Machine-learning estimates, not calculations

## L12 CuAu3(110) on tetragonal LaCuOSe(100)
ML-r2SCAN+rVV10 results
remark: this method failed a lab check: work of separation
work of separation W_sep: 1.29 J m⁻²

## CsCl-type NdHg(111) on hexagonal Ti2GaC(0001)
ML-r2SCAN+rVV10 results
work of separation W_sep: 3.01 J m⁻²

## CsCl-type TbZn(100) on SiO2(001) (I-42d)
ML-r2SCAN+rVV10 results
remark: this method failed a lab check: work of separation
work of separation W_sep: 3.39 J m⁻²

## cubic LaPd3(110) on orthorhombic RbO(001)
ML-r2SCAN+rVV10 results
remark: this method failed a lab check: work of separation
work of separation W_sep: 0.57 J m⁻²

## P-3m1 SnSe2(0001) on R-3m AgScO2(0001)
ML-r2SCAN+rVV10 results
work of separation W_sep: 0.93 J m⁻²

## C2 Ni5Ge3(100) on P42/mnm RuO2(100)
ML-r2SCAN+rVV10 results
work of separation W_sep: 2.39 J m⁻²

## cubic TiN(100) on orthorhombic RuB2(110)
ML-r2SCAN+rVV10 results
work of separation W_sep: 2 J m⁻²

## cubic LaZn(100) on tetragonal BaTiO3(100)
ML-r2SCAN+rVV10 results
remark: this method failed a lab check: work of separation
work of separation W_sep: 3.06 J m⁻²

## cubic NiAl(111) on cubic ThN(100)
ML-r2SCAN+rVV10 results
work of separation W_sep: 2.98 J m⁻²

## tetragonal Ca4As2O(001) on cubic CrN(100)
ML-r2SCAN+rVV10 results
work of separation W_sep: 1.11 J m⁻²

## orthorhombic Zr2Se(010) on bcc V(110)
ML-r2SCAN+rVV10 results
work of separation W_sep: 3.48 J m⁻²

## cubic NbO(100) on cubic GaSb(110)
ML-r2SCAN+rVV10 results
remark: this method failed a lab check: work of separation
work of separation W_sep: 2.15 J m⁻²